Estimated by a model fitted to DFT

| Compound | Functional | Remark | Work of separation [J/m²] |
|---|---|---|---|
| Tl(0001)/diamond-structured C(110) interface | ML-estimated r2SCAN+rVV10 | this method failed its lab check | 1.58 |
| film of TiTc(111) [Pm-3m] on TiN(100) [Fm-3m] | ML-estimated r2SCAN+rVV10 | - | 2.98 |
| film of NdGa2(0001) [P6/mmm] on HfO2(001) [P42/nmc] | ML-estimated r2SCAN+rVV10 | this method failed a lab check: work of separation | 1.81 |
| film of CaCd2P2(0001) [P-3m1] on TaON(100) [P21/c] | ML-estimated r2SCAN+rVV10 | - | 0.72 |
| film of TiO2(101) [P42/mnm] on La4Ti3O12(01-12) [R-3] | ML-estimated r2SCAN+rVV10 | - | 1.49 |
| NiAl(110) on CaZrO3(001) (orthorhombic perovskite structure) | ML-estimated r2SCAN+rVV10 | this method failed a lab check: a work of adhesion's change between two substrates | 1.35 |
| film of Zr2Ni(211) [I4/mcm] on NbGe2(10-10) [P6222] | ML-estimated r2SCAN+rVV10 | - | 3.71 |
| film of InTe(100) [Fm-3m] on SiC2N4(100) [Pn-3m] | ML-estimated r2SCAN+rVV10 | this method failed a lab check: work of separation | 0.59 |
| film of PdGe(101) [Pnma] on ZnCr2O4(110) [Fd-3m] | ML-estimated r2SCAN+rVV10 | this method failed a lab check: work of separation | 1.57 |
| film of CaAg(111) [Cmcm] on NiB(010) [Cmcm] | ML-estimated r2SCAN+rVV10 | - | 2.3 |
| film of PdCoO2(01-12) [R-3m] on SiB3(010) [Imma] | ML-estimated r2SCAN+rVV10 | this method failed a lab check: work of separation | 2.34 |
| film of LuIr2(100) [Fd-3m] on Cu3NbS4(100) [P-43m] | ML-estimated r2SCAN+rVV10 | this method failed a lab check: work of separation | 2.14 |
| film of Al(100) [Fm-3m] on Sr(0001) [P63/mmc] | ML-estimated r2SCAN+rVV10 | - | 1.57 |
| Cmcm NbB(001) on I4/mmm La2O2Te(101) | ML-estimated r2SCAN+rVV10 | this method failed a lab check: work of separation | 1.37 |
| film of SiS2(010) [Ibam] on BaO(100) [Fm-3m] | ML-estimated r2SCAN+rVV10 | - | 0.24 |
| film of SrPd5(10-10) [P6/mmm] on WSi2(001) [I4/mmm] | ML-estimated r2SCAN+rVV10 | - | 4.19 |